{"compound": "Pd", "system": "Si as a dilute alloying solute", "method": "ML-DFT (r2SCAN)", "heat of solution from its element [eV]": -1.83}
{"compound": "CdCs2KS5Sb", "space_group": "P21/c, #14", "method": "ML-r2SCAN+rVV10", "hole mass [m_e]": 4.7}
{"compound": "FeGe8Sc4", "space_group": "Pmm2, #25", "method": "ML-DFT (r2SCAN)", "plasma frequency [eV]": 3.35}
{"compound": "Bi2O6ZnZr", "space_group": "R3, #146", "system": "N on the O site", "method": "ML-hybrid DFT (HSE06)", "remark": "further charges may be stable", "transition level above valence band (0/-1) [eV]": 1.32}
{"compound": "non-crystalline Sb0.49S0.51", "method": "ML-r2SCAN+rVV10", "remark": "a learned potential made the glass", "density [g/cm³]": 4.44}
{"compound": "amorphous Si44Se49S7", "method": "ML-r2SCAN+rVV10", "remark": "a learned potential made the glass", "formation energy [eV/atom]": -0.31}
{"compound": "junction between In0.1875Ga0.8125As and Al0.5Ga0.5As on GaAs0.5625Sb0.4375(001)", "method": "ML-HSE06 + spin-orbit coupling", "remark": "this method failed a lab check", "electron barrier from the first layer into the second [eV]": 0.61}
{"compound": "Ga4Mg3Pt4", "space_group": "Immm, #71", "method": "ML-DFT (r2SCAN)", "estimated band gap [eV]": 0.00}